| Crystal | Symmetry | Case | Functional | Energy of formation [eV] |
|---|---|---|---|---|
| orthorhombic Zr3AsSe | Pnma, orthorhombic | neutral selenium monovacancy (V_Se), at the Se-rich extreme | ML-r2SCAN | 3.9 |
| orthorhombic Mg6Fe5 | Immm, orthorhombic | neutral magnesium monovacancy (V_Mg), at the Mg-rich extreme | ML-r2SCAN | 1.1 |
| orthorhombic Al3Ni6AsPbAu18 | Pmma, orthorhombic | neutral aluminum monovacancy (V_Al), at the Al-rich extreme | ML-r2SCAN | 1.8 |
| monoclinic Pr2SnSi2S8 | Cc, monoclinic | neutral silicon monovacancy (V_Si), at the Si-rich extreme | ML-r2SCAN+rVV10 | 3.5 |
| rhombohedral MnCr2GeS6 | R3, rhombohedral | neutral chromium monovacancy (V_Cr), at the Cr-rich extreme | ML-r2SCAN+rVV10 | 3.9 |
| BiPtS2 | Pnma | neutral S vacancy, S-rich | ML-r2SCAN+rVV10 | 1.8 |
| Ca2ZnN2 | I4/mmm | neutral N vacancy, N-rich | ML-r2SCAN+rVV10 | 2.1 |
| monoclinic SnTa4O11 | P2/c, monoclinic | neutral oxygen monovacancy (V_O), at the O-rich extreme | ML-r2SCAN | 5.5 |
| Cu3MoS4 | P-43m | neutral S vacancy, S-rich | ML-r2SCAN | 3.2 |
| cubic Fe3GaN | Pm-3m, cubic | neutral nitrogen monovacancy (V_N), at the N-rich extreme | ML-PBEsol | 0.9 |
| Ca2Au3As | Cmce | neutral Ca vacancy, Ca-rich | ML-r2SCAN | 3.2 |
| cubic Ca3ScN4 | Pm-3m, cubic | neutral nitrogen monovacancy (V_N), at the N-rich extreme | ML-r2SCAN | -0.8 |